These calculated values have been blurred a little, so none is exact.

Checked the approximate hybrid DFT (HSE06) energy relative to the main interface site (in place of As, in the interior of GaAs) for the Sb-on-As substitutional defect at the interface of In$_{0.25}$Ga$_{0.75}$As on (001)-oriented GaAs (1.56×10¹⁴ cm⁻²) and got 0.02 eV.
The short answer is that the approximate r2SCAN (VASP, relaxed, spin orbit: False) segregation energy from the bulk for the In_Si defect coordinated to 1 Ge and 3 Si at site 1 in plane 3 of Si$_{0.5}$Ge$_{0.5}$/a-Ni$_{0.50}$(Si,Ge)0.50 junction sample 3 is about -0.39 eV.
Approximate hybrid DFT (HSE06) puts the binding energy (positive if they attract) (between neutral defects) for the Mn–Au complex (Mn$_{i}$–Au$_{Si}$) in diamond cubic elemental silicon (Fd$\bar{3}$m) at about 1.5 eV.
In the approximate r2SCAN (Ansatz, relaxing) description of a Σ17(223) grain boundary in Cu with Si in hole 1 and Si in hole 2 and its roomy atom taken out, the segregation energy per defect is -0.17 eV.
The entry for the P dopant occupying the Ge position surrounded by 6 Ti and 2 Si within amorphous Ti$_{0.50}$(Si,Ge)0.50 in contact with Si$_{0.5}$Ge$_{0.5}$ (site 11 of sample 10) records the approximate r2SCAN (Ansatz, on VASP's structure, k points: 4) shift of the electron barrier as about -0.12 eV.
For reference, the approximate r2SCAN+rVV10 with HSE06 band edges conduction offset (film less substrate) for the BaTe (100)/Ga$_{2}$AsP (001) [zincblende (100)] heterointerface is about -0.03 eV.
For reference, the approximate DFT (r2SCAN) shift of the band offsets (In0.25Ga0.75N less GaN) for the As-on-N substitutional defect at the interface of In$_{0.25}$Ga$_{0.75}$N on (0001)-oriented GaN (2.85×10¹⁴ cm⁻²) is -0.1 eV.
